Machine-learning estimates, not calculations

{"formula": "monoclinic HfO2", "case": "complex of the K interstitial and N replacing O", "xc": "surrogate HSE06", "binding energy (positive if they attract) (Fermi level at the conduction band's bottom) [eV]": 0.06}
{"formula": "cubic Y2O3", "sg": "Ia-3", "case": "complex of As replacing Y and Al replacing Y", "xc": "ML-estimated HSE06", "binding energy (positive if they attract) (Al_Y(0) + As_Y(0) → Al_Y–As_Y(0)) [eV]": 0.58}
{"formula": "bixbyite In2O3", "sg": "Ia-3", "case": "complex of Mo replacing In and Be replacing In", "xc": "surrogate HSE06", "remark": "shallow levels aren't counted", "transition level below conduction band (+2/+1) [eV]": 0.54}
{"formula": "θ-Al2O3", "sg": "C2/m", "case": "Ca on Al's site next to Sb on Al's site", "xc": "estimated HSE06", "binding energy (positive if they attract) (Ca_Al(-1) + Sb_Al(0) → Ca_Al–Sb_Al(-1)) [eV]": 0.2}
{"formula": "HfZrO4", "sg": "Pc", "case": "Si on Hf's site next to Zn on Zr's site, an ordered alloy", "xc": "ML-HSE06", "binding energy (positive if they attract) (Si_Hf(-2) + Zn_Zr(-2) → Si_Hf–Zn_Zr(-4)) [eV]": -0.09}
{"formula": "zinc-blende ZnSe", "case": "diffusion of interstitial S, q = -2", "xc": "surrogate r²SCAN", "migration barrier [eV]": 1.1}
{"formula": "HfSiO4", "sg": "I41/amd", "case": "Ag on Hf's site next to Sr on Si's site", "xc": "surrogate HSE06", "remark": "shallow levels aren't counted", "transition level below conduction band (-3/-4) [eV]": 4.19}
{"formula": "B4 ZnO", "case": "complex of the N interstitial and Y replacing Zn", "xc": "surrogate HSE06", "binding energy (positive if they attract) (Fermi level at mid-gap) [eV]": 0.54}